These calculated values have been blurred a little, so none is exact.

For Mg replacing Zr next to an O vacancy in monoclinic O2Zr, the approximate HSE06 complex binding energy for Fermi level in the middle of the gap (energy cost of separating the pair) is about 1.37 eV.
The approximate PBE0 number for the complex binding energy for (S(N)–Ti(Al))[2+] formed from S(N)[+] + Ti(Al)[+] (energy cost of separating the pair) of S replacing N next to Ti replacing Al in 2H-AlN is -0.86 eV.
The complex binding energy for Fermi level in the middle of the gap (energy cost of separating the pair) for As on B's site next to interstitial H in cubic BAs (F-43m), according to approximate HSE06, is about 1.72 eV.
Evaluating the complex binding energy for Fermi level in the middle of the gap (energy cost of separating the pair) for Al replacing Si next to C replacing N in β-N4Si3 with approximate HSE06 gives -0.91 eV.
Turning to Ta on Hf's site next to a vacancy of Zr in HfZrO4 (Pc, an ordered alloy) (remark: the host may rearrange around Ta_Hf–v_Zr(0); Ta_Hf–v_Zr can rearrange into a lower defect; the host may rearrange around v_Zr(-1); v_Zr can rearrange into a lower defect), the approximate HSE06 complex binding energy for (Ta(Hf)–V(Zr))[0] formed from Ta(Hf)[+] + V(Zr)[-] (energy cost of separating the pair) amounts to about 0.8 eV.
In approximate HSE06, the complex binding energy for Fermi level at the valence band maximum (energy cost of separating the pair) associated with P on Si's site next to interstitial H in diamond cubic Si (Fd-3m) is -0.40 eV.
If approximate HSE06 is used for interstitial H next to interstitial H in cubic Sc2O3 (Ia-3), the resulting complex binding energy for (H(i)–H(i))[0] formed from H(i)[-] + H(i)[+] (energy cost of separating the pair) is 0.87 eV.
